ML estimates.

ML-r2SCAN gives La6CuGa5 (space group Cmmm, no. 65) an estimated SOC-corrected band gap of 0.00 eV. ML-r2SCAN gives Y4PtMg3 (space group P4/mmm, no. 123) a fraction of daylight transmitted by a 10-nm-thick film of 32.8 %. ML-r²SCAN+rVV10 predicts that Sr3SnTe4 (space group P4/mmm, no. 123) has an estimated E_g^dir (with SOC) of 0.83 eV. ML-r²SCAN+rVV10 shifted to the HSE06 gap predicts that Tl2YInF6 (space group R3, no. 146) has a direct contribution to the absorption coefficient at 589 nm of 0.0 per μm.